Machine-learning estimates, not calculations

ML-estimated r²SCAN+rVV10 run on CsCl-type YbPd(110) on orthorhombic CaBr2(110) (remark: this method failed a lab check: work of separation) finished: work of separation (WoS) = 0.68 J m⁻²
ML-estimated r²SCAN+rVV10 run on Ca(111) on TaN(10−10) (tungsten carbide type) (remark: this method has passed no lab check, and failed one on pairs that react) finished: interfacial cleavage energy = 2.25 J m⁻²
ML-estimated r²SCAN+rVV10 run on orthorhombic CuTe(001) on tetragonal Ag2BaGeS4(110) (remark: this method failed a lab check: work of separation) finished: work of separation (WoS) = 0.46 J m⁻²
ML-estimated r²SCAN+rVV10 run on Cu(001) on Ca-ended CaTiO3(010) (orthorhombic perovskite structure) (remark: this method failed a lab check: a work of adhesion's change between two substrates) finished: interfacial cleavage energy = 0.95 J m⁻²
ML-estimated r²SCAN+rVV10 run on rhombohedral NdAlO3(0001) on InSe(0001) (P-6m2) finished: work of separation (WoS) = 0.35 J m⁻²
ML-estimated r²SCAN+rVV10 run on cubic TaC(100) on tetragonal AlGaAs2(100) [zincblende (110)] (remark: this method failed a lab check: work of separation) finished: work of separation (WoS) = 1.02 J m⁻²
ML-estimated r²SCAN+rVV10 run on orthorhombic FeAl3Si2(001) on monoclinic Co2Al9(001) finished: work of separation (WoS) = 3.24 J m⁻²
ML-estimated r²SCAN+rVV10 run on CsCl-type HoHg(110) on B2 PrMg(100) finished: work of separation (WoS) = 1.91 J m⁻²